This document contains no calculations or measurements, only machine-learned estimates of what each named method would give. Some random noise has been added.

Here the relaxed work of adhesion for the Ti(0001)/CaF2(111) junction incorporating H at 10.1 atoms per nm² (remark: this method failed a lab check: a work of adhesion's change between two substrates) is given by ML-estimated r2SCAN+rVV10 as 0.6 J/m^2.
The ML-estimated r2SCAN+rVV10 number for the work of separation after relaxation of the La(001)/Nb2C(01-11) stack with Cl at 5.6 atoms per nm² between the layers (remark: this method has passed no lab check, and failed one on pairs that react) is 1.9 J/m^2.
ML-estimated DFT-r2SCAN predicts the work of adhesion (energy per area to part the interface into relaxed surfaces, leaving the impurity where the energy is lower) for a layer of TiN(001) on a substrate of NiSi2(110) with N at a coverage of 1/4 ML sandwiched between them (remark: not checked against measurements) to be 1.0 J/m^2.
Method: ML-estimated r2SCAN+rVV10; property: interfacial work of separation; structure: Al3Sc(111) on AlF3(01-12) with an amount of Si equivalent to 0.55 ML trapped beneath the film (remark: this method failed a lab check: a work of adhesion's change between two substrates); value: 0.72 J/m^2.
For Si2N2O(110) coated with TiN(001), with 7.9e14 atoms/cm² of C at the boundary (remark: not checked against measurements), we find the ML-estimated DFT-r2SCAN film-substrate work of separation (including relaxation, with the impurity remaining on the surface where it is more stable) to be 0.8 J/m^2.
If you need the relaxed separation energy per unit area for the Pt(111)/Ti-terminated Ti2AlC(0001) stack with a sheet density of 3.5e14 N atoms per cm² between the layers (remark: not checked against measurements), ML-estimated DFT-r2SCAN gives 3.57 J/m^2.
ML-estimated DFT-r2SCAN | Ru(0001) on ε-TaN-structured TaN(11-20) with 4.8 C atoms per square nanometre trapped beneath the film (remark: not checked against measurements) | relaxed work of separation (cost per unit area of detaching the film, with the impurity on the more favourable face) | 1.6 J/m^2
For the Cd(0001)/TiO2-terminated BaTiO3(001) interface with 10.5 atoms of B per square nanometre (remark: this method failed a lab check: a work of adhesion's change between two substrates), the relaxed separation energy per unit area expected from ML-estimated r2SCAN+rVV10 is 1.4 J/m^2.
For the interface between Ag(111) and Mo-terminated Mo3Si(001) containing an amount of H equivalent to 0.45 ML (remark: not checked against measurements), ML-estimated DFT-r2SCAN gives the relaxed interfacial work of separation as about 1.6 J/m^2.
Our ML-estimated DFT-r2SCAN estimate of the relaxed separation energy per unit area for the Ni(111)/Ti-terminated Ti3AlC2(0001) interface after the addition of a sheet density of 7.7e14 Cl atoms per cm² (remark: not checked against measurements) is 0.73 J/m^2.
Method: ML-estimated DFT-r2SCAN; property: relaxed work of separation; structure: an overlayer of Tl(0001) on BaWO4(001) with 10.3 atoms of H per square nanometre at the buried interface (remark: not checked against measurements); value: 0.04 J/m^2.
Next is an interface holding an amount of N equivalent to 1 ML between W(110) and LaScO3(100) (remark: not checked against measurements), where ML-estimated DFT-r2SCAN puts the relaxed work of separation at 0.14 J/m^2.
Question: For Os(0001) deposited over 10.6 atoms/nm² of Cl on NiGe(111) (remark: not checked against measurements), what is the relaxed work of separation (cost per unit area of detaching the film, with the impurity on the more favourable face) in ML-estimated DFT-r2SCAN? Answer: 0.4 J/m^2.
For the relaxed separation work of a layer of Sr(111) on a substrate of TiAl-terminated Ti3AlC(001) with an amount of S equivalent to 2/3 ML sandwiched between them (remark: this method has passed no lab check, and failed one on pairs that react), ML-estimated r2SCAN+rVV10 yields 1.2 J/m^2.
For the Au(001)/MgO(001) interface with 12.6 atoms/nm² of S (remark: this method failed a lab check: a work of adhesion's change between two substrates), ML-estimated r2SCAN+rVV10 gives the interfacial work of separation as 0.72 J/m^2.
